Estimates for ideal, clean interfaces

CuS₂(100) [Pa3̄] grown on ScAl₃(100) [Pm3̄m] by surrogate r2SCAN+rVV10 → work of separation 3.1 J/m²
AgMg(110)/C(001) (diamond structure) interface by surrogate r2SCAN+rVV10 (remark: this method failed its lab check) → work of separation 2 J/m²
RbErO₂(101̄4) [R3̄m] grown on Sr₃BiN(110) [Pm3̄m] by surrogate r2SCAN+rVV10 → work of separation 0.7 J/m²
SrGeTeO₆(0001) [P312] grown on Ba₃As₂O₈(0001) [R3̄m] by surrogate r2SCAN+rVV10 → work of separation 1.2 J/m²
CoSi(100) [P2₁3] grown on PdSb₂(100) [Pa3̄] by surrogate r2SCAN+rVV10 → work of separation 2 J/m²
Cr₃C₂(100) [Pnma] grown on GaAs(100) [F4̄3m] by surrogate r2SCAN+rVV10 (remark: this method failed a lab check: work of separation) → work of separation 2.9 J/m²
TaB₂(101̄1) [P6/mmm] grown on Cs(110) [Im3̄m] by surrogate r2SCAN+rVV10 → work of separation 0.8 J/m²
Ga(010)/Ti-terminated CaTiO₃(010) (orthorhombic perovskite type) interface by surrogate r2SCAN+rVV10 (remark: this method failed a lab check: a work of adhesion's change between two substrates) → work of separation 0.9 J/m²
ZrSi(001) [Cmcm] grown on Ti₂GaN(0001) [P6₃/mmc] by surrogate r2SCAN+rVV10 → work of separation 3.9 J/m²
P63/mmc Nb2GaC(10-10) on Fm-3m ZrN(100) by surrogate r2SCAN+rVV10 → work of separation 2.7 J/m²
LaSe(100) [Fm3̄m] grown on CoPt(100) [P4/mmm] by surrogate r2SCAN+rVV10 → work of separation 2.7 J/m²
ScPt₃(100) [Pm3̄m] grown on BaAgSb(101̄0) [P6₃/mmc] by surrogate r2SCAN+rVV10 (remark: this method failed a lab check: work of separation) → work of separation 1.8 J/m²